Neural-network predictions for known or invented materials:

compound & symmetry & theory & reflectance (550 nm) [%] \\
\hline
Mn2Co3Ga & R-3m & ML-DFT (r2SCAN) & 54 \\
ordered Ag$_2$Te$_{0.5}$S$_{0.5}$ & C2/c & ML-DFT (r2SCAN) & 35 \\
Pt$_{12}$TaY$_3$ & P4/mmm & ML-DFT (r2SCAN) & 58 \\
Y6SbTe5 & C2/m & ML-r2SCAN+rVV10 & 15 \\
Pa7Cr2Rh7Au7Se3S21 & Cmcm & ML-DFT (r2SCAN) & 39 \\
LiMg$_{14}$Y & P$\bar{6}$m2 & ML-DFT (r2SCAN) & 83 \\
Cu$_3$ZnSr$_5$Ge$_9$ & Pm & ML-DFT (r2SCAN) & 43 \\
ordered Pd$_3$Ga$_{0.5}$Al$_{0.5}$ & P4/mmm & ML-DFT (r2SCAN) & 66 \\
Ni$_{16}$GaCrMg$_2$ & P2/m & ML-DFT (r2SCAN) & 66 \\
SrCuMgGa2 & P4/nmm & ML-DFT (r2SCAN) & 60 \\
PdW$_2$Y$_6$ & P$\bar{3}$1m & ML-r2SCAN+rVV10 & 52 \\
Ca2Co2Zn & Cmmm & ML-DFT (r2SCAN) & 53 \\